The numbers that follow are not calculations or measurements: all are machine-learned estimates of what the specified method would give. Some random noise has been added.

As for an interstitial Ni atom placed at the amorphous AlLaO3-on-Ge(001) interface (remark: an idealized interface; a learned potential made the glass), the interface segregation energy with ML-estimated r2SCAN comes out at -1.14 eV.
For the work of adhesion (energy per area to part the interface into relaxed surfaces, leaving the impurity where the energy is lower) of an interface holding an amount of Cr equivalent to 2/3 ML between Pt(001) and IrO2(100) (rutile structure) (remark: not checked against measurements), ML-estimated r2SCAN yields 2.7 J/m².
Using ML-estimated HSE06, we find that the total binding energy (energy released on assembling the neutral cluster from isolated neutral defects) for a vacancy decorated with one S and two Sb on adjacent substitutional sites in Si (Fd-3m) is 6.1 eV.
The ML-estimated r2SCAN best-site segregation energy (interface minus semiconductor interior) for the W interstitial at the interface of Si(111) with an overlayer of La (remark: an idealized interface) is -2.16 eV.
We consider the Zn_i defect immediately neighbouring an interstitial Zr atom in bixbyite Y2O3, for which the ML-estimated HSE06 pair binding energy (neutral charge states, negative if unbound) is 1.35 eV.
Entry for the Nb-on-Si substitution adjacent to Ni substituting for Si in Si (Fd-3m): ML-estimated HSE06 pairing energy (isolated neutral defects minus neutral pair, positive if bound) = 2.3 eV.
Using ML-estimated r2SCAN, we find that the segregation energy (final minus initial energy as the dopant leaves the semiconductor interior for the best interface site) for one Co atom in an interstitial position at the buried interface of ScNi2Ga (relaxed from COD 1523490)-covered Si(001) (remark: an idealized interface) is -2.00 eV.
The value we adopt for the ML-estimated HSE06 pair binding energy (neutral charge states, negative if unbound) of the nearest-neighbour configuration of the Ru_Ga substitutional defect and Sc at an interstitial site in GaN is 1.2 eV.
